All values below are estimates from a machine-learned model of what the named method would give, not calculations or measurements. Some random noise has been added.

Q: What is the estimated HSE06 trapping energy (energy released when the neutral cluster binds one more neutral interstitial) for the Mn_i defect bound to a vacant site bordered by one Al in substitutional positions in silicon? A: 2.9 eV.
The predicted pair binding strength (energy by which the neutral pair lies below its separate neutral constituents) for germanium containing substitutional Ru and a substitutional Al atom as nearest neighbours, using estimated HSE06, is 0.1 eV.
Turning to the Hf_i defect with Se on the Si sublattice as its nearest neighbour in SiGe, ordered as zinc blende (the real alloy is random), the estimated HSE06 pair binding strength (energy by which the neutral pair lies below its separate neutral constituents) amounts to 1.3 eV.
With estimated HSE06, the cluster binding energy (isolated neutral vacancy and dopants minus the neutral cluster) for a vacant site bordered by three Zn and one Bi in substitutional positions in germanium is about 4.89 eV.
In the case of an empty Ge lattice site adjacent to vanadium occupying one Ge site in SiGe, the pair binding strength (energy by which the neutral pair lies below its separate neutral constituents) from estimated HSE06 is 2.6 eV.
The interstitial binding energy (relative to the existing neutral cluster and a distant neutral interstitial, positive if bound) obtained with estimated HSE06 for the defect in Si (Fd-3m) made by adding the O interstitial to a vacant site bordered by three Ge in substitutional positions is about 1.6 eV.
If estimated HSE06 is used for silicon containing an interstitial Pd atom and interstitial Zr as nearest neighbours, the resulting neutral-pair binding energy is about 1.4 eV.
